Calculated results with some random noise added

## monoclinic zirconium dioxide (P21/c, no. 14), Ta_Zr-Sc_Zr complex
approximate HSE06 results
E_bind for Sc_Zr^0 + Ta_Zr^+1 → (Sc_Zr–Ta_Zr)^+1 (positive = bound): -0.17 eV